Formula; Theory; Remark; Electron barrier [eV]
Nb2AlC/c-BN (110) Schottky contact; ML-r2SCAN with HSE06 band edges; this method failed a lab check; 3.06
TaIr/germanium (111) Schottky contact; ML-r2SCAN with HSE06 band edges; this method failed a lab check; 0.58
hafnium digermanide/gallium nitride (10-10) Schottky contact; ML-r2SCAN with HSE06 band edges; this method failed a lab check; 0.59
TiIr3/β-Ga2O3 (-201) Schottky contact; ML-r2SCAN with HSE06 band edges; this method failed a lab check; 0.20
PdGa/germanium (001) Schottky contact; ML-r2SCAN with HSE06 band edges; this method failed a lab check; 0.63
cobalt aluminide/AlGaN2 (000-1) Schottky contact; ML-r2SCAN with HSE06 band edges; this method failed a lab check; 1.18
purple plague/SiGe (001) Schottky contact; ML-r2SCAN with HSE06 band edges; this method failed a lab check; 0.82
LaGa2/silicon (111) Schottky contact; ML-r2SCAN with HSE06 band edges; this method failed a lab check; 0.35